# Output of a DFT surrogate for materials that may not exist (not first-principles results)

ML-DFT-r2SCAN run on AlGaCuF7 (space group P-1) finished: sub-bandgap reflectance = 0.0415
ML-r²SCAN+U and PBEsol+U run on Sb2WO6 (space group P2/c) finished: sub-bandgap reflectance = 0.166
ML-DFT-HSE06 run on V3Pa4Cs2I18F6 (space group P-1) finished: sub-bandgap reflectance = 0.103
ML-PBEsol+U run on Zn3O2Se (space group P-62m) finished: sub-bandgap reflectance = 0.179
ML-DFT-HSE06 run on MnCs2F6 (space group P42/mnm) finished: sub-bandgap reflectance = 0.0396
ML-DFT-HSE06 run on Sr4ZnNi2F14 (space group P-62m) finished: sub-bandgap reflectance = 0.0419
ML-DFT-HSE06 run on VGa2CuN4 (space group Pc) finished: sub-bandgap reflectance = 0.222
ML-DFT-r2SCAN run on Au3GdO6 (space group P63mc) finished: sub-bandgap reflectance = 0.174
ML-DFT-HSE06 run on AgYBaSe2S (space group Cmcm) finished: sub-bandgap reflectance = 0.179
ML-DFT-HSE06 run on BaSi6N8 (space group Imm2) finished: sub-bandgap reflectance = 0.123
ML-DFT-r2SCAN run on Li2TiGeO5 (space group P4/nmm) finished: sub-bandgap reflectance = 0.091
ML-r²SCAN+U and HSE06 run on CrSrLiF6 (space group R-3) finished: sub-bandgap reflectance = 0.0359
ML-DFT-HSE06 run on SnCaWO6 (space group P21) finished: sub-bandgap reflectance = 0.112
ML-DFT-HSE06 run on LiP (space group P21/c) finished: sub-bandgap reflectance = 0.241
ML-DFT-r2SCAN run on NaSr3NbO6 (space group R3m) finished: sub-bandgap reflectance = 0.099
ML-DFT-HSE06 run on AgYBaSe2Te (space group Cmcm) finished: sub-bandgap reflectance = 0.192
ML-DFT-HSE06 run on Ag2CoSe2O6 (space group P2) finished: sub-bandgap reflectance = 0.104
ML-DFT-r2SCAN run on CsAsF6 (space group R-3) finished: sub-bandgap reflectance = 0.0283
ML-DFT-HSE06 run on Na6UH2Se5S2 (space group P1) finished: sub-bandgap reflectance = 0.112
ML-DFT-HSE06 run on ScSrHO2 (space group P4/mmm) finished: sub-bandgap reflectance = 0.111
ML-DFT-HSE06 run on RbYTeSeO6 (space group Pnma) finished: sub-bandgap reflectance = 0.075
ML-r²SCAN+rVV10 and HSE06 run on La2I3Br2 (space group P21/m) finished: sub-bandgap reflectance = 0.168
ML-DFT-HSE06 run on Au2BaTe2 (space group Pnma) finished: sub-bandgap reflectance = 0.280
ML-r²SCAN and r²SCAN+rVV10 run on TlKI4 (space group I41/a) finished: sub-bandgap reflectance = 0.132
ML-DFT-HSE06 run on Ti2Ge3O9 (space group P1) finished: sub-bandgap reflectance = 0.113
ML-r²SCAN+U and HSE06 run on NiCa2TeO6 (space group C2/c) finished: sub-bandgap reflectance = 0.097
ML-DFT-r2SCAN run on CdCu2SiTe2Se2 (space group C2) finished: sub-bandgap reflectance = 0.267
ML-DFT-r2SCAN run on BaOF (space group Fm-3m) finished: sub-bandgap reflectance = 0.0580
ML-r²SCAN+U+rVV10 and HSE06 run on CrRbBr3 (space group P-1) finished: sub-bandgap reflectance = 0.081
ML-r²SCAN+U run on Fe4ZnCuO8 (space group F-43m) finished: sub-bandgap reflectance = 0.178
ML-r²SCAN and r²SCAN+rVV10 run on In2Ba2Se3S2 (space group P-3m1) finished: sub-bandgap reflectance = 0.168
ML-r²SCAN and r²SCAN+rVV10 run on Sr2CuGeAuSe9 (space group Fdd2) finished: sub-bandgap reflectance = 0.235